Estimates, from a fitted model

Columns: ML-estimated lattice constant a [Å]; ML-estimated linear thermal expansion coefficient [10⁻⁶ K⁻¹]; ML-estimated formation enthalpy [eV/atom]; ML-estimated thermal conductivity k [W/(m K)]
LaY2Si2 (P4/mbm) is 7.5 11.0 -0.81 3.7
trigonal Zn₃TeP₂Pb₂.₈₈Pd₀.₁₂O₁₄ (P321) is 8.9 10.5 -1.84 1.2
hexagonal RuLaP (P6̄2m) is 5.63 9.4 -1.15 8
HfN2 (Pa-3) is 4.59 5.2 -1.29 25
cubic LuAl₁.₂₅P₀.₇₅ (Fd3̄m) is 5.90 11.4 -0.95 22
trigonal Na₂Se₁₈P₁₇ (P31m) is 10.4 20.9 -0.23 1.4
cubic InEr₃S (Pm3̄m) is 4.77 11.7 -1.12 14
trigonal Hf₀.₅₁Ti₀.₄₉Se₂ (P3̄m1) is 3.63 14.6 -1.34 2.9